Estimates for ideal, clean interfaces

film of cubic PrB6(111) on orthorhombic Ca2Ge(100); ML-r2SCAN+rVV10 (remark: this method failed a lab check: work of separation); work of separation 1 J/m2
film of face-centered cubic Rh(111) on ε-Cu15Si4(100); ML-r2SCAN+rVV10; work of separation 3.9 J/m2
Im-3m Mo(110) on I41/a SrZnF4(101); ML-r2SCAN+rVV10 (remark: this method failed a lab check: work of separation); work of separation 1.3 J/m2
C2/m Ni3Sn4(100) on Ibam Ti6Ge5(110); ML-r2SCAN+rVV10; work of separation 2.7 J/m2